Machine-learning estimates, not calculations

Within ML-predicted r²SCAN+rVV10, W2C(010) on Mo3B2(100) is found to have a work of separation W_sep of 5 J/m^2.
Within ML-predicted r²SCAN+rVV10, P42/mnm RuO2(100) on P6/mmm ZrB2(10-11) is found to have a work of separation W_sep of 4.02 J/m^2.
Within ML-predicted r²SCAN+rVV10, Cmcm TiSi2(001) on Pm-3m Ni3Ge(100) is found to have a work of separation W_sep of 5.01 J/m^2.
Within ML-predicted r²SCAN+rVV10, Pnma IrSi(101) on Pmn21 Cu2CdSiSe4(010) (remark: this method failed a lab check: work of separation) is found to have a work of separation W_sep of 1.1 J/m^2.
Within ML-predicted r²SCAN+rVV10, Fm-3m La(111) on Cmcm HfGe2(010) is found to have a work of separation W_sep of 3.07 J/m^2.
hexagonal NbN(10-11) on Ti2GaN(0001) was studied in ML-predicted r²SCAN+rVV10, where its work of separation W_sep equals 3.96 J/m^2.
SrZn2P2(0001) on SrMg2N2(0001) was studied in ML-predicted r²SCAN+rVV10, where its work of separation W_sep equals 1.15 J/m^2.
Ir(111) bonded to PbO(001) (litharge structure) was studied in ML-predicted r²SCAN+rVV10 (remark: this method failed a lab check: a work of adhesion's change between two substrates), where its work of separation W_sep equals 1.17 J/m^2.
Within ML-predicted r²SCAN+rVV10, TbHg(100) on TiSi2(021) (Cmcm) is found to have a work of separation W_sep of 3.03 J/m^2.
Within ML-predicted r²SCAN+rVV10, NdMg2(111) on NbO(110) is found to have a work of separation W_sep of 2.18 J/m^2.
Within ML-predicted r²SCAN+rVV10, Cr2AlC(0001) on hexagonal Si3N4(0001) (remark: this method failed a lab check: work of separation) is found to have a work of separation W_sep of 3.91 J/m^2.
Within ML-predicted r²SCAN+rVV10, monoclinic Ga2O3(100) on Al4CO4(010) is found to have a work of separation W_sep of 0.89 J/m^2.